# Predictions of a model fitted to DFT for known or invented materials (not simulated directly)

[ML-r2SCAN] Hf₂CuGa₃ in P4mm: degree of transport spin polarisation = -1 %